Estimates for ideal, clean interfaces

crystal & theory & remark & result \\
\hline
hexagonal Ti$_3$Al(0001) on top of orthorhombic Ca$_2$SnO$_4$(010) & estimated r2SCAN+rVV10 & this method failed a lab check: work of separation & work of interfacial separation 4.2 J/m² \\
orthorhombic GeF$_2$(100) on top of hexagonal BeO(10$\bar{1}$0) & estimated r2SCAN+rVV10 & - & work of interfacial separation 0.5 J/m² \\
I41md TaAs(101) on Pm-3n V3Ge(111) & estimated r2SCAN+rVV10 & - & work of interfacial separation 3.9 J/m² \\
cubic Ni$_3$Si(110) on top of cubic YZn(110) & estimated r2SCAN+rVV10 & - & work of interfacial separation 4.4 J/m² \\
tetragonal Ga$_2$AsP(100) [zincblende (110)] on top of TiO$_2$(101) (P4$_2$/mnm) & estimated r2SCAN+rVV10 & - & work of interfacial separation 0.6 J/m² \\
trigonal Sc$_2$C(0001) on top of trigonal Ta$_2$C(10$\bar{1}$0) & estimated r2SCAN+rVV10 & - & work of interfacial separation 4.2 J/m² \\
hexagonal Zr(10$\bar{1}$1) on top of tetragonal Ta$_5$Si$_3$(110) & estimated r2SCAN+rVV10 & - & work of interfacial separation 4 J/m² \\
rhombohedral LaCuO$_2$(01$\bar{1}$2) on top of rhombohedral MgCN$_2$(01$\bar{1}$2) & estimated r2SCAN+rVV10 & - & work of interfacial separation 0.7 J/m² \\
orthorhombic Ir$_2$Si(010) on top of rhombohedral B$_6$As(10$\bar{1}$1) & estimated r2SCAN+rVV10 & this method failed a lab check: work of separation & work of interfacial separation 3.7 J/m² \\
P4/mmm FePd(001) on I4/mmm Bi2O2Se(112) & estimated r2SCAN+rVV10 & this method failed a lab check: work of separation & work of interfacial separation 2.2 J/m² \\
tetragonal NbGa$_3$(101) on top of cubic Co$_2$MnSi(211) & estimated r2SCAN+rVV10 & - & work of interfacial separation 3.7 J/m² \\
orthorhombic PtGe$_2$(110) on top of rhombohedral Bi$_4$Se$_3$(0001) & estimated r2SCAN+rVV10 & - & work of interfacial separation 0.5 J/m² \\
hexagonal Be(10$\bar{1}$1) on top of trigonal SrSb$_2$O$_6$(11$\bar{2}$0) & estimated r2SCAN+rVV10 & this method failed a lab check: work of separation & work of interfacial separation 3.3 J/m² \\
cubic CeO$_2$(110) on top of orthorhombic AlGaN$_2$(100) [wurtzite (11-20)] & estimated r2SCAN+rVV10 & - & work of interfacial separation 1.8 J/m² \\
Cmcm ZrSi2(021) on P63/mmc Ho(10-10) & estimated r2SCAN+rVV10 & - & work of interfacial separation 3.2 J/m² \\
monoclinic TaSb$_2$(001) on top of hexagonal LaSeF(0001) & estimated r2SCAN+rVV10 & this method failed a lab check: work of separation & work of interfacial separation 0.6 J/m² \\
cubic ScF$_3$(100) on top of cubic SrTiO$_3$(100) & estimated r2SCAN+rVV10 & - & work of interfacial separation 0.6 J/m² \\
orthorhombic FeAl$_6$(111) on top of cubic TmAu(100) & estimated r2SCAN+rVV10 & - & work of interfacial separation 2.9 J/m² \\
P63/mmc Pm(0001) on P63mc ZnS(10-10) & estimated r2SCAN+rVV10 & this method failed a lab check: work of separation & work of interfacial separation 2.1 J/m² \\
trigonal PtTe$_2$(0001) on top of hexagonal ThNi$_2$(0001) & estimated r2SCAN+rVV10 & - & work of interfacial separation 2.3 J/m² \\
tetragonal Zr$_2$Si(101) on top of hexagonal WB$_2$(0001) & estimated r2SCAN+rVV10 & - & work of interfacial separation 4.2 J/m² \\
Zn(0001) in contact with TaSi$_2$(11$\bar{2}$1) (C40 type) & estimated r2SCAN+rVV10 & this method has passed no lab check, and failed one on pairs that react & work of separation (WoS) 2.2 J/m² \\
cubic Cs(110) on top of hexagonal Ti$_2$AlN(10$\bar{1}$0) & estimated r2SCAN+rVV10 & - & work of interfacial separation 0.5 J/m² \\
hexagonal TaB$_2$(10$\bar{1}$1) on top of cubic La$_2$Zr$_2$O$_7$(110) & estimated r2SCAN+rVV10 & this method failed a lab check: work of separation & work of interfacial separation 0.8 J/m² \\
orthorhombic FeAl$_3$Si$_2$(110) on top of monoclinic CaGa$_4$O$_7$(100) & estimated r2SCAN+rVV10 & this method failed a lab check: work of separation & work of interfacial separation 2 J/m² \\
Pnma Sb2Se3(100) on C2/c ZrMo2O8(001) & estimated r2SCAN+rVV10 & - & work of interfacial separation 0.3 J/m² \\
rhombohedral Ca$_2$AsI(10$\bar{1}$4) on top of cubic ScNiBi(100) & estimated r2SCAN+rVV10 & - & work of interfacial separation 1.4 J/m² \\
tetragonal NbRu(101) on top of cubic ZrRu(100) & estimated r2SCAN+rVV10 & - & work of interfacial separation 4.9 J/m² \\
Fd-3m ZrMo2(110) on C2/m Pt3Si(10-1) & estimated r2SCAN+rVV10 & - & work of interfacial separation 5.4 J/m² \\
F-43m ZnTe(110) on Cc Cu2SiSe3(010) & estimated r2SCAN+rVV10 & - & work of interfacial separation 0.2 J/m² \\
tetragonal TaNi$_2$(001) on top of tetragonal RbAlF$_4$(001) & estimated r2SCAN+rVV10 & this method failed a lab check: work of separation & work of interfacial separation 0.2 J/m² \\
cubic Ag(100) on top of hexagonal MgB$_2$(0001) & estimated r2SCAN+rVV10 & - & work of interfacial separation 2.6 J/m² \\